Machine-learned estimates follow: all values approximate what the named method would give, and none is a calculation or measurement. Some random noise has been added.

According to ML-predicted HSE06 hybrid DFT, the complex binding energy for neutral defects (energy released on pairing) for the Br$_\text{S}$-Co$_\text{i}$ associate in molybdenite (moly disulfide) (P6$_{3}$/mmc, #194) equals 0.2 eV.
For reference, the ML-predicted HSE06 hybrid DFT neutral complex binding energy for ML MoTe2 with carbon at a site normally held by Mo sitting right next to sodium at a site normally held by Te is about 1.8 eV.
ML-predicted HSE06 hybrid DFT association energy for neutral pair from neutral constituents (energy cost of separating the pair) for a vacancy of O next to Sb on O's site in bixbyite In2O3 (Ia-3): 2.9 eV.
The value we adopt for the ML-predicted HSE06 hybrid DFT binding energy (positive if they attract) (between neutral defects) of the Si$_\text{Cu}$–Si$_\text{Cu}$ pair in Cu$_{2}$O (Pn-3m, #224) is 1.6 eV.
As for an Al dopant on a Mg site complexed with a F interstitial defect in magnesium monoxide, the binding energy for neutral pair from neutral constituents (positive = bound) with ML-predicted HSE06 hybrid DFT comes out at 5.2 eV.
The entry for the (Ti_i + Nb_i) complex in diamond (carbon) records the ML-predicted HSE06 hybrid DFT binding energy (positive if they attract) (between neutral defects) as 5.6 eV.
For the complex binding energy for neutral defects (> 0 is attractive) of the Li interstitial next to a Na-for-Ga substitution (Li_i–Na_Ga) in GaSb-I, ML-predicted HSE06 hybrid DFT yields about 1.79 eV.
For the pairing energy (neutral pair from neutral constituents, energy cost of separating the pair) of a complex of a substitutional O impurity at the Se site and Zr at an interstitial site in zinc-blende ZnSe (F-43m, #216), ML-predicted HSE06 hybrid DFT yields about 1.8 eV.
For the binding energy (neutral pair from neutral constituents, energy released on pairing) for Ca on the Al site complexed with Hf at an interstitial site in AlAs, the ML-predicted HSE06 hybrid DFT value is 2.18 eV.
The ML-predicted HSE06 hybrid DFT number for the binding energy E_b (positive if bound) for neutral defects of P on O's site next to interstitial W in anatase TiO2 (I41/amd) is 3.01 eV.
The value we adopt for the ML-predicted HSE06 hybrid DFT pairing energy (neutral defects, energy cost of separating the pair) of a C_{La}-Pd_{i} pair in hexagonal La2O3 (P-3m1, #164) is 1.65 eV.
For the complex formed by a zirconium-on-scandium substitution and the vanadium interstitial in cubic scandium sesquioxide, the ML-predicted HSE06 hybrid DFT binding energy (positive if they attract) (between neutral defects) is -0.1 eV.
If ML-predicted HSE06 hybrid DFT is used for the Ru_i-C_O associate in A-lanthanum(III) oxide, the resulting complex binding energy for neutral pair from neutral constituents (isolated defects minus complex) is about 4.87 eV.
